According to ML-DFT-r2SCAN, crystalline ScTaN2 on amorphous HfO2 (remark: a learned potential made the glass) has an unrelaxed interfacial separation energy per unit area of 2.2 J m⁻².

According to ML-r2SCAN with hybrid band edges, the a-Al$_{0.5}$Si$_{0.5}$O$_{1.07}$N$_{0.46}$/4H-SiC heterojunction (remark: a learned potential made the glass; this method failed a lab check) has a conduction band offset (barrier for electrons) of 1.5 eV.

At the ML-DFT-r2SCAN level, Sc on In2AsP(110) shows an energy per unit interface area of -3.5 J m⁻².

According to ML-r2SCAN+rVV10, Sr$_{4}$Bi$_{2}$Sb (I$\bar{4}$2d, No. 122) has an elastic shear modulus of 17 GPa.

At the ML-r2SCAN+D4 level, Si20H2Ga10N20Se18 (P-1) shows a ΔH$_{f}$ of -0.9 eV/atom.

At the ML-HSE06 with spin–orbit coupling level, an Al$_{0.3125}$Ga$_{0.6875}$As$_{0.625}$P$_{0.375}$/Al$_{0.75}$Ga$_{0.25}$As$_{0.9375}$Sb$_{0.0625}$ heterostructure, coherently strained to (110)-oriented Ge (remark: this method failed a lab check) shows an E$_{v}$(first layer) - E$_{v}$(second layer) of 0.0 eV.

According to ML-DFT-r2SCAN, rhombohedral LiAlSe2 (No. 166) has a hole eff. mass of 0.7 m_e.

At the ML-DFT-HSE06 level, ZnMoSeO$_{6}$ (P2$_{1}$2$_{1}$2, No. 18) shows an ε$_{∞}$ of 4.0.

According to ML-DFT-r2SCAN, RbCd$_{3}$F$_{9}$ (P6/mmm, No. 191) has an unscreened plasma frequency of 2.2 eV.

According to ML-rev-vdW-DF2, Zr$_{9}$VZn$_{3}$Se$_{18}$ (C2/m, No. 12) has an estimated band gap of 0.0 eV.

At the ML-DFT-r2SCAN level, Zn$_{3}$Ta on top of a-ZrO$_{2}$, interfacial oxygen 4.5 nm⁻² (remark: a learned potential made the glass; this method failed a lab check) shows an effective metal work function of 4.3 eV.

According to ML-DFT-r2SCAN, AlTi on amorphous SiO2 (remark: a learned potential made the glass) has an unrelaxed interfacial separation energy per unit area of 1.2 J m⁻².